Estimates, from a fitted model

# ML-estimated fundamental band gap [electronvolts]
NiC₂(ON)₂ (No. 12) 3.47
Ba₁.₉Sr₀.₁Cd₀.₂B₂S₅.₂ 3.36
KCr4FeHg2Se10 0.64
LiCa₂IO₆ 3.78
SiSe₂O₆ 5.75
Cs₂AgBr₂I₀.₉₅Cl₀.₀₅ 3.52
Cd0.8Ni0.2O 2.14
CsYbCdS₃ 2.74